1. amorphous Si66Al23Sc11 oxide: ML-DFT (r2SCAN) (remark: a learned potential made the glass) formation energy per atom (ΔEf) -3.03 eV/atom